Estimated by a model fitted to DFT

Within ML-estimated r2SCAN, I on interstitial sites in the +3 charge state in Si2N2O (orthorhombic) is found to have a migration barrier of 1.17 eV. The 0 state of mobile interstitial Mn in Y2O3 (bixbyite) was studied in ML-predicted HSE06, where its rate-limiting migration barrier equals 0.7 eV. Interstitially diffusing S carrying total charge +2 in GeO2 in P42/mnm (rutile) was studied in ML-predicted HSE06, where its migration barrier equals 1.41 eV. Within ML-predicted r2SCAN, Br on O moving with a neighbouring V_O in charge state -1 in θ-Al2O3 is found to have an energy barrier for diffusion (excluding formation) of 4.65 eV. The I_Co–V_Co complex in Co in P63/mmc (hcp) was studied in ML-estimated r2SCAN, where its migration barrier equals 1.04 eV. C-site La with an adjacent C vacancy carrying total charge -2 in 4H-SiC was studied in ML-HSE06, where its energy barrier for diffusion (excluding formation) equals 4.66 eV. Ni migration by the interstitial mechanism in ZnO in P63mc (wurtzite, charge 0) was studied in estimated HSE06, where its activation energy for migration equals 0.73 eV. Within ML-estimated r2SCAN, Cr migration by the interstitial mechanism in MgO in Fm-3m (rock-salt, charge +2) is found to have a migration barrier of 0.67 eV.